These calculated values have been blurred a little, so none is exact

c-indium(III) oxide, F incorporated on the O sublattice complexed with Ga incorporated on the In sublattice
functional: approximate HSE06
binding energy Eb for neutral defects (energy released on pairing): 0.29 eV

alpha-quartz germania (P3121, #152), N incorporated on the O sublattice complexed with Y incorporated on the Ge sublattice
functional: approximate HSE06
remark: N_O–Y_Ge can rearrange into a lower defect; the host may rearrange around N_O–Y_Ge(+1)
(0/+) level relative to the valence band maximum: 2.96 eV

monoclinic zirconium dioxide, Sr incorporated on the Zr sublattice complexed with Ti incorporated on the Zr sublattice
functional: approximate HSE06
remark: the host may rearrange around Sr_Zr–Ti_Zr(0); the host may rearrange around Sr_Zr(0)
binding energy Eb for neutral defects (energy released on pairing): 1.24 eV

beta-Si3N4 (P63/m), Ge on Si's site next to P on Si's site
functional: approximate HSE06
remark: Ge_Si–P_Si(-3) has rearranged away from the named sites; some electrons of Ge_Si–P_Si(-3) may be the host's own
(3-/-) level relative to the valence band maximum: 4.83 eV

bixbyite yttria, Ga interstitial migration, q = +3
functional: approximate r2SCAN
three-dimensional migration energy: 0.34 eV

zincblende gallium arsenide (F-43m, #216), Si incorporated on the Ga sublattice complexed with Si incorporated on the Ga sublattice
functional: approximate HSE06
binding energy Eb for EF at midgap (energy released on pairing): -0.32 eV

HfO2 (hafnia) (Pca21, #29), Mg incorporated on the Hf sublattice
functional: approximate HSE06
remark: the host may rearrange around Mg_Hf(0)
(2-/0) level relative to the valence band maximum: 1.04 eV

wurtzite aluminum nitride, Be incorporated on the Al sublattice complexed with a vacancy on the Al sublattice
functional: approximate HSE06
remark: Be_Al–v_Al can rearrange into a lower defect; v_Al can rearrange into a lower defect
binding energy Eb for neutral defects (energy released on pairing): 0.78 eV

zircon-type hafnium silicate, B incorporated on the Si sublattice complexed with a vacancy on the O sublattice
functional: approximate HSE06
remark: B_Si–v_O(-5) has rearranged away from the named sites; some electrons of B_Si–v_O(-5) may be the host's own; B_Si–v_O(-5) may not be converged; some electrons of v_O(-3) may be the host's own
binding energy Eb for EF at the CBM (energy released on pairing): -1.41 eV

corundum (aluminum oxide), F incorporated on the O sublattice complexed with a vacancy on the Al sublattice
functional: approximate HSE06
remark: v_Al can rearrange into a lower defect
binding energy Eb for EF at midgap (energy released on pairing): 1.89 eV

YF3 (Pnma), Ge migration by the interstitial mechanism, orthorhombic, charge +4
functional: approximate r2SCAN
migration energy (Em) parallel to [0 1 0]: 2.52 eV

wurtzite gallium nitride, Ni interstitial migration, q = +2, unpaired electrons: 2
functional: approximate r2SCAN
migration energy barrier Em parallel to the (0 0 1) plane: 1.59 eV

HfZrO4 (HZO) (Pc, #7), Sr incorporated on the Hf sublattice complexed with W incorporated on the Hf sublattice, an ordered alloy
functional: approximate HSE06
(-/0) level relative to the valence band maximum: 3.49 eV

rutile tin dioxide, N incorporated on the O sublattice complexed with H at an interstitial site
functional: approximate HSE06
binding energy Eb for EF at midgap (energy released on pairing): 0.74 eV

rocksalt tantalum carbide, diffusion of Ta-site Re via Ta vacancies
functional: approximate r2SCAN
remark: The lowest form has the vacancy as far from the guest as the definition allows, so they may repel, and be kept together only by the definition
three-dimensional migration energy: 4.45 eV

4H-silicon carbide (P63mc, #186), O incorporated on the C sublattice complexed with Ti incorporated on the Si sublattice
functional: approximate HSE06
binding energy Eb for O_{C}•• + Ti_{Si}× ⇌ (O_{C}-Ti_{Si})•• (energy released on pairing): 0.97 eV